Estimated by a model fitted to DFT

Q: What does ML-predicted r2SCAN give for migration of the N<sub>C</sub>–v<sub>C</sub> pair in SiC (No. 216) (3C, 1- charge state)?
A: The migration barrier is 3.73 eV.

Task: estimate the ML-estimated HSE06 result for P on Hf's site next to interstitial O in monoclinic HfO2 (P21/c).
Answer: binding energy E<sub>b</sub> (positive = bound) for neutral pair from neutral constituents 2.27 eV